A machine-learned model estimated all of the following values to approximate the stated functional; they are not calculations or measurements. Some random noise has been added.

The estimated HSE06 result for the pair binding energy of H occupying one O site paired with one Ni atom in place of a host N atom at nearest-neighbour distance in orthorhombic Si2N2O (remark: all defects neutral) is about 0.85 eV.
Entry for a complex of Bi at a site normally held by O and Ag on the Sn sublattice at nearest-neighbour separation in SnO (P4/nmm): estimated HSE06 binding energy (neutral pair relative to its separate neutral parts, positive if bound) = 1.5 eV.
According to estimated HSE06, the neutral binding energy (referenced to the two isolated neutral defects, positive if pairing is favoured) for Zr at a site normally held by Be next to P substituting for O in wurtzite BeO equals 5.1 eV.
The binding energy (cost of moving the two defects far apart, all species neutral) that estimated HSE06 assigns to a pair of adjacent defects in bulk hexagonal BN comprising a single Bi atom replacing N and F substituting for N is about 1.96 eV.
Note that the estimated HSE06 pair dissociation energy (energy needed to split the neutral pair into isolated neutral defects) for the Pt_Al substitutional defect in the first coordination shell of Ga substituting for Al in Al2O3 (C2/m) is 1.2 eV.
